Estimates, from a fitted model

For each compound: ML-estimated bulk modulus [GPa]; ML-estimated Debye temperature Θ_D [K]; ML-estimated rigidity [GPa]; ML-estimated volume per atom [Å³]
Cr$_2$SO$_4$ | 96 490 53 11.91
LaBSi$_4$ | 102 450 57 17.17
Tb2Zr2O7 | 170 520 91 13.25
bromine(I) fluoride (BrF) | 9.6 140 6.0 21.9
ZnGeSb$_2$ | 57 260 28.6 28.1
K$_2$Co$_3$Se$_4$ | 27.4 190 13.9 23.4
CeTe12Os4 | 76 220 40.0 25.6
N$_2$VGeO$_5$ | 30.3 330 18.6 14.36
Li2Cr4O13 | 25.5 320 15.2 13.25
molybdenum monocarbide (MoC) | 351 760 238 10.25
N$_5$Nb$_3$ | 287 610 140 10.71
Ti$_5$Se$_8$ | 68 290 39.1 20.2
Dy0.25Y0.75 | 40.4 210 24.2 32.5
CeNi$_4$ | 142 320 55 13.98
Eu4Bi3Pb3Cl3O12 | 68 240 31.0 17.44
MgBi$_7$Te$_3$ClO$_8$ | 57 210 27.0 20.3
Ni(PO$_3$)$_2$ | 81 560 51 11.40
GdCoO$_3$ | 177 460 93 10.54
cobalt monohydride (CoH) | 196 610 97 6.49
NaMgAlF6 | 73 530 42.0 11.46
Gd0.6Y0.4CrO4 | 124 410 46.6 13.65
Rh$_2$CoSn$_{0.96}$In$_{0.04}$ (I4/mmm) | 206 310 67 14.43
CdIr6Si6 (P6/mmm) | 218 330 94 14.42
Pd$_3$Pt | 219 270 56 14.79